Output of a DFT surrogate:

P4/nmm SnO(001) on Fm-3m Cs2ZrCl6(111) by ML-r2SCAN+rVV10 (remark: this method failed a lab check) => work of separation (WoS) 0.2 J/m^2
Rb8Ru3I8Br4Cl2 (space group R-3m), temperature: 300 by ML-r2SCAN+rVV10 => κL (avg., isotopically pure, 300 K, r2SCAN-BTE) 0.3 W/(m K)
C₅H₅BrCuClAs₂ (space group P2₁/c) by ML-r2SCAN+rVV10 => hole effective mass mp* 7 m_0
Sr0.5Ca0.5SnO3/PbSnO3 on Ba0.5Ca0.5HfO3(001) by an ML model of a dielectric-dependent hybrid + spin-orbit coupling (remark: this method failed a lab check) => electron barrier from Sr₀.₅Ca₀.₅SnO₃ into PbSnO₃ -0.1 eV
Sc₂RuCu (space group Fm3̄m), (110) facet by ML-r²SCAN => vacuum work function 3.8 eV
a-B₁₅H₁₅Ni₇₀ (1.978 g/cc) by ML-r²SCAN (remark: a learned potential made the glass) => low-frequency dielectric constant 14
amorphous Si78Al22 oxide by ML-r2SCAN+rVV10 (remark: a learned potential made the glass) => modulus of elasticity 74 GPa
K₂Ga(CO₃)₂·4H₂O (space group P2₁/c) by ML-r2SCAN+U+rVV10 => bulk modulus K 32 GPa